Please note that all values here are machine-learned estimates of the indicated method's results, not actual calculations or measurements. Some random noise has been added.

Estimated r²SCAN relaxed interfacial work of separation for Cu(111) on monoclinic tungsten trioxide-type WO3(010) with O at a dose of 9.0e14 cm^-2 where the two meet (remark: not checked against measurements): 0.14 J m⁻².
We report the estimated HSE06 trapping energy (energy released when the neutral cluster binds one more neutral interstitial) for the Zn_i defect trapped by a vacancy whose nearest neighbours include four Si in diamond-cubic Ge (Fd-3m) as 5.2 eV.
The dopant segregation energy for Sb on a host lattice site at the interface of a-Y0.9Hf0.1O1.55 on SiGe3(001) (remark: an idealized interface; a learned potential made the glass), according to estimated r²SCAN, is about 0.0 eV.
The entry for a silver substitutional on silicon complexed with a silver substitutional on germanium in zinc-blende SiGe (an ordered alloy) records the estimated HSE06 association energy (> 0 is attractive) for neutral defects as about 0.7 eV.
Within estimated HSE06, the binding energy Eb (energy cost of separating the pair) for neutral defects for the (B(i) + Mn(B)) complex in cubic boron monoarsenide (F-43m) comes to 1.5 eV.
Question: For Ba on Al's site next to interstitial Ta in α-Al2O3 (R-3c), what is the Eb (> 0 is attractive) for neutral defects in estimated HSE06? Answer: 6.8 eV.
